Output of a DFT surrogate for known or invented materials (not first-principles results).

## In₀.₆₈₇₅Al₀.₃₁₂₅As₀.₆₈₇₅Sb₀.₃₁₂₅/In₀.₁₈₇₅Al₀.₈₁₂₅As₀.₂₅Sb₀.₇₅ heterojunction, strained to In₀.₂₅Ga₀.₇₅Sb (001)
ML-HSE06 + spin-orbit coupling results
remark: this method failed a lab check
valence band lineup (In₀.₆₈₇₅Al₀.₃₁₂₅As₀.₆₈₇₅Sb₀.₃₁₂₅ measured from In₀.₁₈₇₅Al₀.₈₁₂₅As₀.₂₅Sb₀.₇₅): 0.00 eV

## film of Ba₅Nb₄O₁₅(0001) on SiO₂(001) (P4₁2₁2)
ML-r2SCAN+rVV10 with HSE06 band edges results
valence band lineup (Ba₅Nb₄O₁₅ measured from SiO₂): 2.42 eV

## Ca₃N₃V in Cmcm
ML-HSE06 results
ε_inf: 6.44

## Sr₃YZn in C2, (111) surface plane
ML-r2SCAN results
surface energy σ: 0.48 J m⁻²

## film of Ag₂ZnSnS₄(001) on SiO₂(110) (I4̄2d)
ML-r2SCAN+rVV10 with HSE06 band edges results
valence band lineup (Ag₂ZnSnS₄ measured from SiO₂): 3.43 eV

## CsCuO(100) grown on HfTe₂(0001)
ML-r2SCAN+rVV10 results
remark: this method failed a lab check
work of separation: 0.37 J m⁻²

## Os(0001) on a cubic PbTiO₃(100) substrate
ML-r2SCAN+rVV10 with HSE06 band edges results
remark: this method failed a lab check
Schottky barrier Φn: 0.42 eV

## K₂O₁₀Te₂U in C2/m
ML-r2SCAN results
static dielectric constant κ: 10.0

## In₅O₈Sn in F4̄3m
ML-r2SCAN+rVV10 results
elastic shear modulus: 32.1 GPa

## Na₃Pu₂Te₆Y in C2/m, (312) surface plane
ML-r2SCAN results
surface energy σ: 0.38 J m⁻²

## amorphous In89Mg11 oxide
ML-r2SCAN+rVV10 results
remark: a learned potential made the glass
E_form: -1.87 eV atom⁻¹

## 1L GaSe supported on Ca₂N
ML-r2SCAN+rVV10 with HSE06 band edges results
remark: this method failed a lab check
Schottky barrier Φn: 0.59 eV

## a-SiO₂/(Bi,Sr)Ox/a-HfO₂ (Bi:Sr = 75:25 in the interlayer)
ML-r2SCAN results
remark: a learned potential made the glass; this method failed a lab check; the HfO2 is largely crystalline
threshold voltage shift: -0.902 V

## Al₅CsMg₆Te₁₄ in P1, (221̄) surface plane
ML-r2SCAN results
surface energy σ: 0.36 J m⁻²

## K2Na2ZnCoF8 in P-31m
ML-r2SCAN+U results
formation energy from the elements: -2.81 eV atom⁻¹

## RhSe₃ bilayer
ML-r2SCAN+rVV10 results
remark: this method failed a lab check
work of separation: 0.550 J m⁻²